According to ML-r²SCAN+rVV10, Li6Sn3Se10 in Cmc2_1 has a formation energy of -0.9 eV per atom.

According to ML-r²SCAN+U, Ni2In2O5 in P2 has a formation energy of -1.6 eV per atom.

At the ML-r2SCAN meta-GGA level, HfCrP2 in Pbam shows a formation energy of -0.9 eV per atom.

According to ML-r²SCAN+rVV10, Ba4Y4O13(O2) in Cm has a formation energy of -2.8 eV per atom.

At the ML-r2SCAN meta-GGA level, YScCoB2 in I-4m2 shows a formation energy of -0.4 eV per atom.

At the ML-r2SCAN meta-GGA level, UWRh4 in Pbam shows a formation energy of -0.4 eV per atom.

According to ML-r2SCAN meta-GGA, Zr2TaV2MoC4 in C2/c has a formation energy of -0.7 eV per atom.

According to ML-r2SCAN meta-GGA, Fr2KTaTe4 in I-42m has a formation energy of -1.0 eV per atom.

According to ML-r²SCAN+rVV10, Al2YAs2 in P3 has a formation energy of -0.8 eV per atom.

According to ML-r²SCAN+U, FrCoAtO6 in P312 has a formation energy of -0.8 eV per atom.

At the ML-r²SCAN+rVV10 level, Ca4Co8SiSn7 in Pmmn shows a formation energy of -0.2 eV per atom.

According to ML-r2SCAN meta-GGA, RhPd6Ag in C2/m has a formation energy of 0.0 eV per atom.